Crystal & Space group & System & Functional & Remark & Result \\
\hline
CaCr2Se4 & Fd-3m & interstitial H & an ML model of the study of a defect (r²SCAN, against HSE06's band edges) & further charges may be stable & ΔH$_{f}$ of the defect at E$_{F}$ = E$_{VBM}$ + E$_{g}$/2 in its most favorable growth limit 1.65 eV \\
LaNi12 & I4/mmm & - & ML-r²SCAN, quasi-harmonic to first order & - & average linear CTE at room temperature (r2SCAN) 11.9 10⁻⁶/K \\
La2ScCrSe6 & P21/c & vacant scandium site & ML-r²SCAN+rVV10 with HSE06 band edges & further charges may be stable & E(0/−1) - E$_{VBM}$ 0.22 eV \\
CaCdO$_{2}$(10-14) surface & R-3m, rhombohedral & - & ML-r²SCAN+rVV10 & - & surface energy σ 0.94 J m-2 \\
melt-quenched amorphous TaSiON (21.3 at.% Ta, 11 at.% Si, 52.8 at.% O and 14.9 at.% N) & - & - & an ML model of a learned potential & - & dens. 5.68 g/cc \\
α-BiTaO$_{4}$(110)/rock-salt ThSe(100) interface & - & - & ML-r²SCAN+rVV10 & this method failed a lab check & interface separation energy 2.30 J m-2 \\
NiMn/amorphous HfO$_{2}$ interface & - & - & ML-r2SCAN & a learned potential made the glass; this method failed a lab check & effective work function 4.17 eV \\
β-gallia-type Ga$_{2}$O$_{3}$(100) covered by RuAl(110) & - & - & ML-r²SCAN+rVV10 with HSE06 band edges & - & electron barrier height 0.32 eV \\
melt-quenched amorphous Te-Ge-Si (37 at.% Ge and 10 at.% Si, balance Te) & - & - & ML-HSE06 & a learned potential made the glass & predicted band gap excluding tail states 1.33 eV \\
LiRhBr4 & C2/m & - & ML-r²SCAN+rVV10 & - & hole mass 2.13 mₑ \\
Zn$_{2}$SiO$_{4}$ & I-42d, tetragonal & Al atom occupying a Si lattice site (AlSi) & ML-HSE06 & further charges may be stable & E(0/−1) - E$_{VBM}$ 1.05 eV \\
Ti$_{4}$Ta$_{3}$Mn(110) surface & Im-3m, cubic & - & an ML model of the study of adsorption in HSE06 (starting from r²SCAN's structures) & - & HSE06-calculated chlorine adsorption energy ΔE_Cl -2.65 eV \\
Hf2As2O9 & C2/m & - & ML-r2SCAN & - & elastic shear modulus 52 GPa \\
Pd$_{2}$SrMg(110) surface & Fm-3m, cubic & - & ML-r2SCAN & - & ΔE$_{ads}$(NH$_{2}$) at the r²SCAN level -0.68 eV \\
Li$_{2}$Nb$_{3}$O$_{3}$ & Pmma, orthorhombic & - & ML-r2SCAN & - & average linear thermal expansivity at room temperature 10.2 10⁻⁶/K \\
Al & Fm-3m & dilute Ge solute & ML-r2SCAN & - & ΔH$_{sol}$ (elemental solute reference) 0.68 eV \\
Zr$_{3}$SbSe$_{4}$(010) surface & Cm, monoclinic & - & ML-r²SCAN+rVV10 & - & work function 4.41 eV \\
NaAu$_{2}$Dy(001) surface & Cm, monoclinic & - & ML-r2SCAN & - & work function 2.27 eV \\
amorphous W65Ta35 & - & - & ML-r2SCAN & a learned potential made the glass & energy of formation 0.29 eV/atom \\
Na$_{2}$RbBiTe$_{3}$(110) surface & P2$_{1}$3, cubic & - & ML-r²SCAN+rVV10 & - & surface energy σ 0.31 J m-2 \\
melt-quenched amorphous germanium tungsten oxide (Ge$_{0.85}$W$_{0.15}$O$_{2.15}$) & - & - & ML-r2SCAN & a learned potential made the glass & dielectric constant κ (static) 6.16 \\
BaPd$_{4}$Ge$_{12}$ & Im-3, cubic & neutral missing Ba atom (VBa), Ba-rich growth conditions & ML-r2SCAN & - & defect formation energy 4.11 eV \\
In0.375Al0.625P/In0.125Al0.375Ga0.5As0.8125Sb0.1875 on GaAs(001) & - & - & ML-HSE06+SOC & this method failed a lab check & conduction band step from the first layer to the second layer 0.23 eV \\
CuAu(101) on NiSi(011) (MnP structure) & - & - & ML-r²SCAN+rVV10 & this method failed a lab check & work of interfacial separation per unit area 2.63 J m-2 \\